Estimated by a model fitted to DFT

Formula, Theory, Work of separation [J/m²]
I4/mmm CaO2(001) on P-62m CaAgAs(10-10), surrogate r2SCAN+rVV10, 1.57